This document contains no calculations or measurements, only machine-learned estimates of what each named method would give. Some random noise has been added.

Based on ML-predicted r2SCAN meta-GGA, the segregation energy (dopant energy at the best interface site minus that inside the semiconductor) for substitutional aluminum on the Si site at the boundary between silicon(001) and a film of TiGa₃ (remark: an idealized interface) is estimated at -1.8 eV.
For the carbon interstitial at the plane of contact between TaCr₂ and silicon(111) (remark: an idealized interface), the ML-predicted r2SCAN meta-GGA segregation energy (best interface site versus semiconductor bulk, negative values favour pile-up) is about -2.7 eV.
Question: For the Cu₃Se₂/silicon(110) heterointerface hosting a single zirconium interstitial (remark: an idealized interface), what is the segregation energy in ML-predicted r2SCAN meta-GGA? Answer: -4.0 eV.
The segregation energy (energy change on moving the dopant from inside the semiconductor to its most stable interface site) for interstitial lithium sitting between the Pd₂As film and the silicon(001) surface (remark: an idealized interface), according to ML-predicted r2SCAN meta-GGA, is -0.6 eV.
If ML-predicted r2SCAN meta-GGA is used for gold at an interstitial site at the boundary between silicon(001) and a film of a-Zn₀.₇Zr₀.₃O₁.₃ (remark: an idealized interface; a learned potential made the glass), the resulting segregation energy (minimum dopant energy over interface sites minus its energy within the semiconductor) is -1.7 eV.
Based on ML-predicted r2SCAN meta-GGA, the bulk-to-interface transfer energy (dopant energy at the best interface site minus that in the semiconductor) for an extra carbon atom between lattice sites at the plane of contact between a-Ti₀.₈Zr₀.₂O₂ and germanium(001) (remark: an idealized interface; a learned potential made the glass) is estimated at about 0.02 eV.
What does ML-predicted r2SCAN meta-GGA give for the segregation energy (minimum dopant energy over interface sites minus its energy within the semiconductor) of a substitutional sulfur atom at the buried interface of strontium monosilicide (relaxed from COD 1538529)-covered silicon(110) (remark: an idealized interface)? -2.4 eV.
With the ML-predicted r2SCAN meta-GGA functional, the solute segregation energy (energy with the dopant at its preferred interface site less that with it in the semiconductor) for germanium substituting for Si at the boundary between silicon(001) and a film of ScZn (remark: an idealized interface) works out to about -0.3 eV.
Within the ML-predicted r2SCAN meta-GGA approximation, the dopant segregation energy (best interface site relative to the semiconductor interior, negative if the interface is preferred) for an interface between silver (fcc) and SiGe(001) containing tin at a site normally held by Si (remark: an idealized interface) takes the value -0.3 eV.
For titanium carbide on germanium(111) with the Li_i defect at the interface (remark: an idealized interface), the interface segregation energy (referenced to the dopant inside the semiconductor, negative if the best interface site attracts it) expected from ML-predicted r2SCAN meta-GGA is -0.3 eV.
We consider the Mo_i defect at the buried interface of pentavanadium trisilicide-covered germanium(001) (remark: an idealized interface), for which the ML-predicted r2SCAN meta-GGA segregation energy (best interface site versus semiconductor bulk, negative values favour pile-up) is -3.8 eV.
In this work, the dopant segregation energy for the vanadium interstitial at the interface between LaGa₂ and silicon(001) (remark: an idealized interface) at the ML-predicted r2SCAN meta-GGA level is -1.2 eV.
If ML-predicted r2SCAN meta-GGA is used for germanium occupying one Si site located at the silicon(111)/lanthanum monogermanide boundary (remark: an idealized interface), the resulting interface segregation energy (referenced to the dopant inside the semiconductor, negative if the best interface site attracts it) is -0.11 eV.
Checked the ML-predicted r2SCAN meta-GGA segregation energy (minimum dopant energy over interface sites minus its energy within the semiconductor) for a substitutional boron atom at the dizirconium silicide/SiGe(110) interface (remark: an idealized interface) and got -1.04 eV.
Note that the ML-predicted r2SCAN meta-GGA solute segregation energy (energy with the dopant at its preferred interface site less that with it in the semiconductor) for a substitutional zinc atom at the junction of Y₃Si₅ (AlB2 type with ordered vacancies) and SiGe(110) (remark: an idealized interface) is -0.8 eV.
The ML-predicted r2SCAN meta-GGA result for the best-site segregation energy of interstitial aluminum at the silicon(001) face beneath a layer of PtSn₂ (remark: an idealized interface) is about -3.32 eV.
